Machine-learning estimates, not calculations

* θ-alumina, diffusion of Al-site Nb via Al vacancies, q=-1: surrogate r2SCAN migration barrier 2.86 eV